At the ML-r2SCAN level, HfAu in Cmcm (remark: without LO-TO splitting) shows a top optical phonon of 160 cm⁻¹.